README: all listed values are machine-learned estimates of what the stated method would give and should not be cited as calculations or measurements. Some random noise has been added.

If you need the sequential binding energy (energy with which the preformed neutral cluster holds one further neutral interstitial) for interstitial Nb added to a dopant-vacancy complex of composition As3V in diamond cubic Si (Fd-3m), ML-predicted HSE06 hybrid DFT gives about 1.79 eV.
Modelling a F substitutional on Ge neighboring a S substitutional on Ge in zinc-blende SiGe (ordered alloy) with ML-predicted HSE06 hybrid DFT, one finds that the binding energy of the complex (neutral pair from neutral constituents, energy released on pairing) is 1.63 eV.
The value we adopt for the ML-predicted r2SCAN+rVV10 relaxed separation work (lower of the values for leaving the impurity on the film or on the substrate) of a layer of Mo(110) on a substrate of V-terminated cubic perovskite-structured SrVO₃(001) with N at 8.0 atoms per nm² sandwiched between them (remark: this method has passed no lab check, and failed one on pairs that react) is 0.8 J/m2.
What does ML-predicted r2SCAN meta-GGA give for the energy of segregation (dopant at the optimal interface site minus dopant in the semiconductor) of W at an interstitial site at the interface of Sc₅Si₃ on Ge(001) (remark: an idealized interface)? -3.7 eV.
In ML-predicted r2SCAN+rVV10, the work of separation (relaxed, with the impurity staying on whichever surface gives the lower energy) associated with Ag(001) bonded to rock salt-structured TiN(001) with H at an areal density of 11.2 nm^-2 in between (remark: this method has passed no lab check, and failed one on pairs that react) is 1.4 J/m2.
If ML-predicted r2SCAN meta-GGA is used for Sn at a site normally held by Ge sitting between the Pd₂Si film and the Ge(111) surface (remark: an idealized interface), the resulting segregation energy (energy change on moving the dopant from inside the semiconductor to its most stable interface site) is -0.35 eV.
We report the ML-predicted HSE06 hybrid DFT binding energy Eb (> 0 is attractive) for neutral pair from neutral constituents for interstitial Au next to interstitial Mn in diamond-cubic Ge (Fd-3m) as about 0.8 eV.
If ML-predicted r2SCAN meta-GGA is used for Mn at an interstitial site at the boundary between Si(110) and a film of ZrW₂ (relaxed from COD 1540828) (remark: an idealized interface), the resulting interface segregation energy is -1.8 eV.
The table lists the ML-predicted r2SCAN meta-GGA relaxed film-substrate work of separation for the interface between Sr(001) and Zr-terminated aluminium diboride-structured ZrB₂(0001) containing 0.83 ML of B (remark: not checked against measurements) as about 2.16 J/m2.
In the ML-predicted r2SCAN meta-GGA description of PtSn₄ (relaxed from COD 1522862) on Si(110) with one Sc atom in an interstitial position at the interface (remark: an idealized interface), the solute segregation energy (energy with the dopant at its preferred interface site less that with it in the semiconductor) is -2.4 eV.
In ML-predicted r2SCAN+rVV10, the relaxed interfacial work of separation associated with Rh(111) deposited over H at an areal density of 8.1 nm^-2 on Si-terminated X1 oxyorthosilicate-structured La₂SiO₅(010) (remark: this method failed a lab check: a work of adhesion's change between two substrates) is 1.04 J/m2.
The value we adopt for the ML-predicted HSE06 hybrid DFT binding energy (positive if they attract) (between neutral defects) of the gold interstitial complexed with the nickel interstitial in 2H-WS₂ is about 0.5 eV.
Turning to gold on the germanium site neighboring a missing silicon atom in zinc-blende SiGe (an ordered alloy), the ML-predicted HSE06 hybrid DFT E$_{b}$ (neutral defects, positive if bound) amounts to 1.20 eV.
Turning to Cu on Ge's site next to F on Ge's site in zinc-blende SiGe (F-43m, an ordered alloy), the ML-predicted HSE06 hybrid DFT association energy (positive means attraction) for neutral defects amounts to about 1.26 eV.
For Y occupying one Mo site immediately neighbouring Si occupying one Se site in 1L MoSe₂, the pair dissociation energy (energy needed to split the neutral pair into isolated neutral defects) expected from ML-predicted HSE06 hybrid DFT is 0.6 eV.
The neutral-interstitial binding energy for a single Zn2V defect in silicon after capturing an extra Ni atom between lattice sites, according to ML-predicted HSE06 hybrid DFT, is about 2.5 eV.
